Estimates, from a fitted model

# ML-estimated thermal conductivity [W/(m K)]; ML-estimated melting point [K]
AgSbSe1.9S0.1 0.34 805
Cs2Tm3GdS7 1.0 1867
MnSiS3 2.9 1202
Hf3Ru2.4Co0.6Sb4 3.5 1760
SnS3 2.8 912
BiTe6Ag9 (I4/mcm) 0.23 965
CrRb0.2Ag0.8Se2 0.69 1259
Cs2SOF4 0.66 613
Ce4Mn9Co6P6O12 3.8 1637
NaRb2SbCl6 0.50 739
Co10SrAs6 1.9 1385
Nd2MgSi2 9 1766
CuMo1.7Sn0.3S4 (Fd-3m) 2.0 1380
W2ErNdK2O10 1.3 1648
CaN 5.4 1451
Ba15Sn8Se5S18 0.67 1433
Ti2GaKO6 (Pm-3m) 3.7 1644
BaSrGeO4 2.0 1928
Ba3Al3.85Ga0.15O9 2.4 2024
Hf2Sm2O7 2.0 2625
BiCuSBr2 0.73 762
YbTlSe3 0.74 1097
Lu9Fe5Cu6O27 4.7 1845
In7.95Bi18.05S38 0.8 1102
CoCuSb 23 1168
MnCe2S6 1.8 1477
TbSbPt 3.0 1971
Ag7RbSeS3 0.24 1101
HgAg2GeTe4 0.67 847
Er3B5O12 7.4 1780
AgFeSrO3 2.3 1506
CuYSO 2.5 1760